Machine-learning estimates, not calculations

crystal & functional & remark & work of separation per unit area [J/m^2] \\
\hline
Pmn21 AgCd2GaS4(110) on P-3m1 HfS2(0001) & estimated r2SCAN+rVV10 & - & 0.2 \\
K2MgH4(001) with a TaC(100) overlayer & estimated r2SCAN+rVV10 & this method failed a lab check: work of separation & 0.5 \\
Cs2O(0001) with a tetragonal MoO2(101) overlayer & estimated r2SCAN+rVV10 & this method failed a lab check: work of separation & 0.7 \\
Fm-3m PrH2(111) on P63/mmc V2AlC(10-10) & estimated r2SCAN+rVV10 & - & 1.4 \\
Fd-3m Pd13Te3(111) on P-3m1 CaMg2Sb2(0001) & estimated r2SCAN+rVV10 & this method failed a lab check: work of separation & 2.5 \\
Bi2SiO5(100) with a HfRu(110) overlayer & estimated r2SCAN+rVV10 & this method failed a lab check: work of separation & 3.4 \\
WSi2(001) with a Pr(0001) overlayer & estimated r2SCAN+rVV10 & - & 3.5 \\
Ca4Sb2O(001) with a Nb3Te(100) overlayer & estimated r2SCAN+rVV10 & this method failed a lab check: work of separation & 1.3 \\